| formula | symmetry | theory | result |
|---|---|---|---|
| orthorhombic germanium selenide (100) covered by cubic rubidium chloride (100) | - | ML-r²SCAN+rVV10 with HSE06 band edges | conduction band step from the substrate to the film 2.6 eV |
| Sr2Li5Al3 | Ibam | ML-r2SCAN meta-GGA | ρ0λ product 26 ×10⁻¹⁶ Ω m² |
| YPd2GaAg | P4/nmm | ML-r2SCAN meta-GGA | interband part of Im ε(ω) at a photon energy of 1 eV 34 |
| Mg1 O6 Pt1 Te1 | P42nm | ML-r2SCAN meta-GGA | vibrational free energy at 1000 K -166 meV/atom |
| Y3Sc3TeS8 | R-3m | ML-r2SCAN meta-GGA | electron m* (∥ c) 0.6 m_e |
| ZnCoMnF6 | P42nm | ML-r²SCAN+U and HSE06 | maximum longitudinal piezoelectric coefficient e33* 0.0 C m⁻² |
| Na3CuNb2La2O12 | R-3 | ML-r2SCAN meta-GGA | atomization energy per atom 5.7 eV per atom |
| YPt4Al3 | R-3m | ML-r2SCAN meta-GGA | interband part of Im ε(ω) at a photon energy of 5 eV 6.6 |